Surrogate-model predictions for real and hypothetical materials (not calculations):

| formula | symmetry | case | theory | predicted gap at face [eV] |
|---|---|---|---|---|
| V<sub>5</sub>GeO<sub>4</sub> | No. 58 | (110) facet | ML-r2SCAN | 0.26 |
| Gd<sub>2</sub>CuO<sub>4</sub> | No. 139 | (103) facet | ML-r2SCAN+U | 0.37 |
| C<sub>10</sub>H<sub>15</sub>NO | No. 4 | (001) facet | ML-r2SCAN | 4.11 |
| Cs<sub>3</sub>Ac<sub>2</sub>Br<sub>9</sub> | No. 164 | (01-11) facet | ML-r2SCAN+rVV10 | 4.61 |
| Ag<sub>2</sub>GaAlO<sub>4</sub> | No. 13 | (111) facet | ML-r2SCAN | 1.17 |
| Pb<sub>2</sub>MgO<sub>2</sub>Cl<sub>2</sub> | No. 12 | (110) facet | ML-r2SCAN+rVV10 | 3.06 |
| Co<sub>3</sub>(BO<sub>3</sub>)(PO<sub>4</sub>) | No. 8 | (310) facet | ML-r2SCAN+U | 2.58 |
| Sr<sub>3</sub>CaSi<sub>2</sub> | No. 72 | (010) facet | ML-r2SCAN | 0.40 |
| BaSnO3 | P212121 | (011) surface | ML-r2SCAN | 2.43 |
| Ca<sub>2</sub>RuH<sub>6</sub> | No. 164 | (01-13) facet | ML-r2SCAN | 2.24 |
| CoMgVO4 | Cmcm | (001) surface | ML-r2SCAN | 1.93 |
| Ba3ZnTa2O9 | P-3m1 | (01-13) surface | ML-r2SCAN | 3.57 |
| Na<sub>2</sub>Ni<sub>5</sub>O<sub>10</sub> | No. 12 | (001) facet | ML-r2SCAN | 0.55 |
| La<sub>2</sub>GaN<sub>3</sub> | No. 36 | (010) facet | ML-r2SCAN | 1.47 |
| SrCaGa4O8 | Imm2 | (110) surface | ML-r2SCAN | 2.60 |
| Rb<sub>2</sub>GeO<sub>4</sub> | No. 62 | (001) facet | ML-r2SCAN | 3.36 |